Machine-learning estimates for possibly hypothetical materials (not simulated directly):

At the ML-r²SCAN+rVV10 with HSE06 band edges level, Cmcm InI(010) deposited on Pmn2₁ Te₂SO₇(010) shows a valence band discontinuity ΔEv (positive if higher in InI) of 4.4 eV.

At the ML-r²SCAN+rVV10 with HSE06 band edges level, Fm-3m GeTe(111) deposited on P6₃/mmc MoS₂(0001) shows a valence band discontinuity ΔEv (positive if higher in GeTe) of 1.1 eV.

According to ML-DFT-r2SCAN, (Sc,V)Ox-inserted amorphous SiO₂/HfO₂ at a cation dose of 10.9×10¹⁴ cm⁻² (50% Sc, 50% V) (remark: a learned potential made the glass; this method failed a lab check; the HfO2 is largely crystalline) has a ΔVT of -0.16 V.

According to ML-DFT-r2SCAN, the (010) surface of NbPd4Sb (space group Cmmm) has a workfunction of 4.6 eV.

According to ML-DFT-r2SCAN, orthorhombic TaCoZn₃N₄ (space group No. 62) (at T = 300 K) has a κL (isotopically pure) of 5 W/m·K.

At the ML-DFT-r2SCAN level, glassy Al₀.₄La₀.₃₂Si₀.₁₆Ti₀.₁₂O₁.₆₄ (remark: a learned potential made the glass) shows a predicted band gap including tail states of 3.6 eV.

At the ML-r²SCAN+rVV10 with HSE06 band edges level, single-layer PtSe₂ in contact with V(110) (remark: this method failed a lab check) shows an n-SBH of 1.5 eV.

At the ML-r²SCAN+rVV10 level, Pm-3m YB6(110) on P42/mmc PtS(101) (remark: this method failed a lab check) shows a separation work of 2.1 J/m2.

According to ML-DFT-r2SCAN, glassy B₀.₅₁Ge₀.₃₄Zr₀.₁₅O₁.₇₄₅ (remark: a learned potential made the glass) has a zero-frequency dielectric constant of 6.3.

According to ML-r²SCAN on a learned potential's paths, Dy migration by the vacancy mechanism in Dy3AsO7 (space group C2221) (charge: 3, path: the easiest) has an activation energy for migration of 2.6 eV.

According to ML-DFT-r2SCAN, a V₃Bi/Al₂O₃ stack, with 4.5 O/nm² at the interface (remark: a learned potential made the glass; this method failed a lab check) has a metal gate effective work function of 4.4 eV.

According to ML-DFT-r2SCAN, the neutral V_Ca defect in monoclinic Na₄Ca₂Al₆Sb₃Pd₂ (space group No. 6) (calcium-rich environment) has an energy of formation of 2.7 eV.